Estimates, from a fitted model

For each compound: ML-estimated band gap [electron volts]; ML-estimated optical dielectric constant
cubic Tl$_{0.98}$Cs$_{0.02}$I (No. 225) 2.7 6.4
Tl$_{6}$SeBr$_{4}$ 1.9 6.3
RbYO$_{2}$ 5.6 3.4
MgAg2GeSe4 1.9 6.5
RbCd$_{4}$Ga$_{5}$Te$_{12}$ 1.6 7.6
hexagonal Dy$_{3}$GaNiO$_{7}$ (No. 173) 3.7 4.0
ZnSc$_{2}$Ca$_{0.4}$Se$_{3.6}$ 1.5 7.1
tetragonal Cu$_{0.645}$Al$_{0.0492}$S$_{2}$Ge$_{0.38}$Ga$_{0.5658}$ (No. 122) 2.3 6.4
Pr$_{1.9}$Tb$_{0.1}$O$_{3}$ 4.2 4.2
AuRhO2 (R-3m) 1.6 10
La4YbGaS9 2.0 6.2
Sr$_{0.92}$Ba$_{0.08}$O 5.4 3.5
Sr$_{2}$MnIrO$_{6}$ 0.61 7.4
Na3.68Li0.32CoO3 1.6 3.0
In$_{0.9}$Ga$_{0.1}$As$_{0.25}$P$_{0.75}$ 1.3 10
GaAs0.96P0.04 1.4 11
Na$_{2}$Zn$_{0.4}$Ca$_{0.6}$Se$_{2}$ 3.0 4.4
LiCa0.995Yb0.005H3 3.0 4.5
Mg0.99Ag0.01Te 3.5 4.9
Cu$_{3}$Sb$_{0.22}$As$_{0.78}$S$_{4}$ 1.2 10
BaAlBiO$_{4}$ 3.7 3.7
K$_{3}$Sr$_{5}$Mn$_{2}$Sb$_{7}$ 0.51 9
K$_{2}$LaP$_{2}$O$_{7}$ 7.2 2.6
FeSiN$_{2}$ 2.0 6.2